In place of calculations or measurements, all entries below give a machine-learned model's estimate of what the named method would yield. Some random noise has been added.

If surrogate r2SCAN+rVV10 is used for the interface between Cd(0001) and B-ended HfB2(0001) (aluminium diboride structure) containing an amount of Mn equivalent to 1.08 ML (remark: this method has passed no lab check, and failed one on pairs that react), the resulting interfacial work of separation (both surfaces relaxed, impurity retained by the one that binds it more strongly) is about 3.2 J/m².
Applied to Si2N2O with an interstitial Cr atom sitting right next to the Ti_i defect, surrogate HSE06 gives the neutral complex binding energy as 2.43 eV.
With the surrogate HSE06 functional, the interstitial trapping energy (energy before capture minus energy after, neutral charge states throughout) for Si (Fd-3m) containing a single C interstitial attached to a single Sb3V defect works out to 2.6 eV.
Question: For a complex of a single Sc atom replacing Ge and one Br atom in place of a host Ge atom at nearest-neighbour separation in SiGe (F-43m), what is the binding energy (cost of moving the two defects far apart, all species neutral) in surrogate HSE06? Answer: 1.2 eV.
For Ga at a site normally held by B immediately neighbouring an empty B lattice site in BN (F-43m), the surrogate HSE06 pairing energy (isolated neutral defects minus neutral pair, positive if bound) is 1.6 eV.
Applied to one As atom in place of a host Ge atom at the interface that Ge(111) forms with Sr (remark: an idealized interface), surrogate r2SCAN gives the interfacial segregation energy as -1.1 eV.
Entry for a single Ru interstitial immediately neighbouring an extra vanadium atom between lattice sites in Y2O3: surrogate HSE06 defect binding energy (pair and separate parts all uncharged, positive means bound) = about 1.33 eV.
For the neutral-state binding energy of substitutional Mo with the Ag_Si substitutional defect as its nearest neighbour in Si, surrogate HSE06 yields about 0.5 eV.
Modelling the nearest-neighbour configuration of C substituting for O and the Ge vacancy in rutile GeO2 with surrogate HSE06, one finds that the association energy (energy released on pairing, with all species neutral) is 5.59 eV.
Modelling Al3Sc(111) in contact with 4H-type SiC(11-20) across an interface containing a sheet density of 4.7e14 B atoms per cm² (remark: not checked against measurements) with surrogate r2SCAN, one finds that the relaxed work of separation is 2.7 J/m².
The surrogate HSE06 result for the binding energy (neutral pair relative to its separate neutral parts, positive if bound) of Re substituting for Ge with substitutional Y on the Ge site as its nearest neighbour in Ge is about 1.9 eV.
Turning to the Co(0001)/Al-ended 211 MAX-type V2AlC(0001) interface with 8.0 atoms of O per square nanometre (remark: not checked against measurements), the surrogate r2SCAN work of separation after relaxation amounts to 1.9 J/m².
The relaxed work of adhesion that surrogate r2SCAN+rVV10 assigns to W(110) on TaN-ended Ta2N(10-11) (ε-Fe2N structure) with a sheet density of 1.1e15 O atoms per cm² between them (remark: this method has passed no lab check, and failed one on pairs that react) is about 2.14 J/m².
Using surrogate HSE06, we find that the binding energy for a pair of adjacent defects in BAs comprising the Br-on-As substitution and interstitial Na (remark: all defects neutral) is 1.3 eV.
At the surrogate HSE06 level, the complex binding energy (sum of the two neutral formation energies minus that of the neutral pair) for Ga2O3 (C2/m) containing interstitial Ag and substitutional As on the Ga site as nearest neighbours is 0.39 eV.
